| Crystal | Symmetry | Functional | Remark | Result |
|---|---|---|---|---|
| RbNa2Tl3H8F4 | Pnma | ML-DD-r²SCANH with spin-orbit coupling | - | difference between the lowest direct and fundamental band gaps (E_dir − Eg) in DD-r2SCANH 0.033 eV |
| GeSeS | P3m1 | ML-r²SCAN+rVV10 and r²SCAN | - | Fröhlich α (electrons) 0.59 |
| I4/mmm ZrH2(101) on P-62m SrAs(10-10) | - | ML-r²SCAN+rVV10 | - | dipole-induced potential shift at the interface 1.23 eV |
| Zr2Nb2Co2SnO13 | Cm | ML-r²SCAN+U | - | pressure derivative of the band gap -13 meV/GPa |
| orthorhombic Y2Rh2Au | Immm | ML-r2SCAN | - | reflectance (λ = 633 nm) 50.6 % |
| tetragonal Hf5Ga2Bi | I4/mcm | ML-r2SCAN | - | interband ε2 at 0.75 eV 38.5 |
| Cu2FeInB | P4/mmm | ML-r2SCAN | - | TD 404 K |
| tetragonal Sr2Ag4In3Ge | P-4m2 | ML-r2SCAN | - | real dielectric function ε1(633 nm) -14.0 |
| triclinic BaGeB2S6 | P1 | ML-r2SCAN | - | electron-polaron mass m_pol 2.10 m_0 |
| orthorhombic V12CoGa3 | Pmmm | ML-r2SCAN | - | elastic constant C44 73.0 GPa |
| monoclinic NaMg(SeO3)2 | C2/m | ML-r2SCAN | - | longitudinal speed of sound 4.45 km/s |
| orthorhombic K4Ho2Mn3Cu2O12 | Fmm2 | ML-r²SCAN+U | 4f moments left out | magnetic energy difference ΔE = E_other − EFM (lowest-energy other order) -28 meV per magnetic atom |